Estimates, from a fitted model

For each compound: ML-estimated lattice thermal conductivity [W m⁻¹ K⁻¹]; ML-estimated volume per atom V₀ [Å³]; ML-estimated formation enthalpy [eV/atom]
Ag0.01In1.5Bi0.5Te2S: 0.67, 30, -0.39
Cs2Bi8Se3: 0.51, 36, -0.40
FeGe3: 3.18, 15.6, -0.04
CuIn0.58Al0.42Te2: 4.10, 28, -0.39
Na3SiP7: 1.84, 21, -0.41
ZrVAs: 16.5, 16.6, -0.9
Cu0.01Bi2Te0.5Se2.5: 0.83, 29, -0.28
HoCoO (F-43m): 10.5, 13.8, -2.0
Ce0.728Gd0.182Fe4Sb11.97: 1.38, 22, -0.23
NbCrSe3 (Pnma, no. 62): 3.22, 19.9, -0.9
SrY4Ni12: 4.38, 15.5, -0.37
Rb0.0015Cu0.0085Bi2Te3: 1.05, 34, -0.17
Nb0.19Ti0.81S2: 2.44, 19.1, -1.4
KGaTe2: 1.00, 32, -0.8
Na0.03Li0.97MgSb (F-43m): 3.64, 24, -0.62
K0.4Eu0.6Fe2As2: 3.30, 19.3, -0.54
PrIrAl: 3.71, 20, -0.8
Nb0.6375Ta0.2125CoSb: 3.19, 17.6, -0.35
ScRhSn: 4.46, 18.6, -0.9
SAgP: 1.00, 20, -0.20
PdCoBi: 2.10, 17.1, -0.06
Li6Ti5In9: 4.46, 18.9, -0.28
La6TbS2: 2.33, 31, -1.0
RuGe0.14Sb2Te0.86: 1.29, 24, -0.28